However they are worded, all statements below give machine-learned estimates of the named method's results, not calculations or measurements. Some random noise has been added.

According to ML-HSE06, the neutral-interstitial binding energy for one Mn atom in an interstitial position attached to a dopant-vacancy complex of composition C4V in germanium equals 3.1 eV.
In the ML-HSE06 description of a pair of adjacent defects in Ge comprising the Na_Ge substitutional defect and S at a site normally held by Ge (remark: all defects neutral), the binding energy is about 2.8 eV.
For the Sn3V cluster in germanium with interstitial Na attached, we find the ML-HSE06 neutral-interstitial binding energy to be about 0.97 eV.
Going by ML-HSE06, the complex binding energy (sum of the two neutral formation energies minus that of the neutral pair) for substitutional vanadium on the Si site in the first coordination shell of substitutional In on the Ge site in SiGe should be 1.1 eV.
For the pair binding energy for one Ru atom in place of a host Ge atom immediately neighbouring the Zn interstitial in SiGe, ordered as zinc blende (the real alloy is random) (remark: all defects neutral), the ML-HSE06 value is 2.04 eV.
Question: For a complex of a single Cr interstitial and Cd on a host lattice site at nearest-neighbour separation in Ge, what is the neutral binding energy (referenced to the two isolated neutral defects, positive if pairing is favoured) in ML-HSE06? Answer: 1.5 eV.
Question: For the defect in Ge (Fd-3m) made by adding the C interstitial to the Si2V cluster (remark: all defects neutral), what is the binding energy of the added interstitial in ML-HSE06? Answer: 4.9 eV.
The predicted interstitial-to-cluster binding energy for an interstitial Ti atom added to the Al3V complex in Si (Fd-3m) (remark: all defects neutral), using ML-HSE06, is about 2.1 eV.
Q: What is the ML-HSE06 complex binding energy (sum of the two neutral formation energies minus that of the neutral pair) for the Ni interstitial directly beside the W_Ge substitutional defect in SiGe, ordered as zinc blende (the real alloy is random)? A: 2.6 eV.
